Predictions of a model fitted to DFT for possibly hypothetical materials:

compound & symmetry & case & functional & remark & result \\
\hline
Li$_3$LaBi$_2$ & P$\bar{3}$m1, trigonal & - & ML-r2SCAN & - & average LTC at 300 K excluding isotope scattering, from r2SCAN Boltzmann transport calculations 3.7 W/(m K) \\
Fe$_3$O$_3$(AsO$_4$) & R3m, rhombohedral & - & ML-r²SCAN+U and HSE06 & - & total (electronic + ionic) dielectric constant 12.2 \\
fcc Rh(100) on a monoclinic TaON(100) substrate & - & - & ML-r²SCAN+rVV10 & this method failed a lab check & work per unit area to separate the interface into two free surfaces 2.32 J m⁻² \\
GeTa$_2$O$_7$ & C2, monoclinic & - & ML-r²SCAN+rVV10 & - & formation enthalpy -2.72 eV/atom \\
Os(0001)/Li$_2$SiO$_3$(100) (lithium metasilicate type) & - & - & ML-r²SCAN+rVV10 with HSE06 band edges & - & barrier height Φ$_{Bn}$ 3.75 eV \\
a-Al$_{0.8}$Dy$_{0.2}$O$_{1.5}$ gate dielectric on GaN & - & - & ML-r²SCAN with hybrid band edges & a learned potential made the glass; this method failed a lab check; 4f levels left out & conduction band step from GaN to Al$_{0.8}$Dy$_{0.2}$O$_{1.5}$ 2.31 eV \\
HfTa2In3 & P4/mmm & - & ML-r2SCAN & - & shear modulus G 64 GPa \\
CdGeN2 & Pna21 & Al on Ge's site & ML-HSE06 & further charges may be stable & (0/−1) CTL above the VBM 0.41 eV \\